Compound  Symmetry  Functional  Optical constant n at 589 nm
Ta3O7F  Cmmm, #65  ML-r2SCAN shifted to the HSE06 gap  2.23
C14I11Br2N  P2_1, #4  ML-r2SCAN+rVV10 shifted to the HSE06 gap  2.27